Estimated by a model fitted to DFT

formula; method; work of separation per unit area [J/m²]
tetragonal AgLaOS(102)/cubic germanium telluride (100) interface; ML-r2SCAN+rVV10; 0.97
rock-salt potassium fluoride (100)/cubic NbRuSb(100) interface; ML-r2SCAN+rVV10; 0.5